Surrogate-model predictions

{"compound": "α-quartz SiO2", "system": "carbon replacing an oxygen atom next to scandium replacing a silicon atom", "method": "ML-predicted HSE06", "remark": "shallow levels aren't counted", "ε(0/-1) − E_V [eV]": 4.32}
{"compound": "BN", "space_group": "F-43m", "system": "Na on B's site next to Sn on B's site", "method": "ML-HSE06", "binding energy, neutral complex from neutral partners [eV]": 5.34}
{"compound": "zinc-blende SiGe", "space_group": "F-43m", "system": "nearest-neighbour pair of F at an interstitial site and one Ag atom in place of a host Si atom, an ordered alloy", "method": "surrogate HSE06", "remark": "shallow levels aren't counted", "E(0/-1) − E_VBM [eV]": 0.48}
{"compound": "monoclinic hafnia", "space_group": "P2₁/c", "system": "O vacancy defect next to vanadium in an interstitial position", "method": "ML-estimated HSE06 hybrid DFT", "remark": "shallow levels aren't counted", "charge-state transition level (5+/4+) referenced to the VBM [eV]": 1.99}
{"compound": "Al2O3", "space_group": "C2/m", "system": "interstitial F diffusion, θ-phase, charge +1", "method": "ML-predicted HSE06", "energy barrier for diffusion (excluding formation) [eV]": 1.93}
{"compound": "tetragonal SrTiO3", "system": "complex of a B_Ti substitution and phosphorus in place of one strontium atom", "method": "surrogate HSE06", "fixed-charge binding energy for B_Ti(-1) + P_Sr(+3) → B_Ti–P_Sr(+2) [eV]": 0.61}
{"compound": "α-GaN", "system": "nearest-neighbour pair of one S atom in place of a host N atom and the Li interstitial", "method": "ML-HSE06", "binding energy at E_F = the conduction band's bottom [eV]": -0.42}
{"compound": "β-Si3N4", "system": "1NN complex of substitutional Y on the Si site with substitutional S on the N site", "method": "ML-estimated HSE06", "energy released by the reaction S_N(+1) + Y_Si(-1) → S_N–Y_Si(0) [eV]": 0.93}
{"compound": "monoclinic ZrO2", "system": "Co_i-K_i complex", "method": "surrogate HSE06", "binding energy for E_F pinned at mid-gap [eV]": -0.1}
{"compound": "4H-SiC", "system": "P_Si-Be_i pair", "method": "ML-estimated HSE06", "Fermi-level-dependent binding energy at the valence band's top [eV]": -1.1}
{"compound": "zinc-blende GaAs", "system": "Sn_Ga substitution paired with W at a Ga site", "method": "estimated HSE06", "remark": "shallow levels aren't counted", "transition level above valence band (+2/+1) [eV]": 0.79}
{"compound": "ZnTe", "system": "interstitial Be carrying total charge +2, zinc-blende", "method": "surrogate r2SCAN", "kinetic barrier to long-range diffusion [eV]": 0.52}
{"compound": "wurtzite BeO", "system": "Ag_Be substitution next to a Li interstitial", "method": "estimated HSE06", "remark": "shallow levels aren't counted", "+1/0 charge-state transition energy above the VBM [eV]": 1.83}
{"compound": "quartz-type GeO2", "system": "substitutional Mg on the Ge site directly beside P occupying one Ge site", "method": "surrogate HSE06", "remark": "shallow levels aren't counted", "0/-1 ionization level above the VBM [eV]": 2.37}
{"compound": "wurtzite AlN", "system": "C on the N site next to P replacing a N atom", "method": "ML-HSE06", "remark": "shallow levels aren't counted", "(+4/+3) level measured from the valence band maximum [eV]": 0.13}
{"compound": "TiO2", "space_group": "I41/amd", "system": "interstitial Ni with charge +3, anatase", "method": "ML-estimated r2SCAN", "migration barrier [eV]": 0.89}
{"compound": "hafnon, HfSiO4", "system": "gallium replacing a hafnium atom beside a Br_O substitution", "method": "ML-HSE06", "remark": "shallow levels aren't counted", "ε(0/-2) − E_V [eV]": 5.91}
{"compound": "bixbyite In2O3", "system": "S_O substitutional defect paired with one N atom in place of a host O atom at nearest-neighbour distance", "method": "surrogate HSE06", "remark": "shallow levels aren't counted", "+3/+1 charge-state transition energy above the VBM [eV]": 1.49}
{"compound": "cubic Y2O3", "space_group": "Ia-3", "system": "C_O-N_O pair", "method": "ML-estimated HSE06", "remark": "shallow levels aren't counted", "distance of the +3/+1 level below the conduction band [eV]": 2.45}
{"compound": "diamond", "system": "As interstitial in charge state -1", "method": "ML-r2SCAN", "hopping barrier for long-range diffusion [eV]": 4.15}
{"compound": "orthorhombic YF3", "system": "+1 state of diffusing Cu interstitials", "method": "ML-estimated r2SCAN", "long-range migration barrier [eV]": 0.91}
{"compound": "hexagonal La2O3", "system": "first-neighbour pair formed by W on the La sublattice and Hf on the La sublattice", "method": "ML-estimated HSE06", "fixed-charge binding energy for Hf_La(+1) + W_La(-1) → Hf_La–W_La(0) [eV]": 0.46}
{"compound": "cuprite Cu2O", "system": "Mn at a site normally held by Cu adjacent to one H atom in an interstitial position", "method": "surrogate HSE06", "remark": "shallow levels aren't counted", "transition level below conduction band (+1/0) [eV]": 0.75}
{"compound": "diamond cubic Si", "system": "nearest-neighbour configuration of the N-on-Si substitution and one Ag atom in place of a host Si atom", "method": "surrogate HSE06", "charge-conserving binding energy for Ag_Si(-1) + N_Si(0) → Ag_Si–N_Si(-1) [eV]": 2}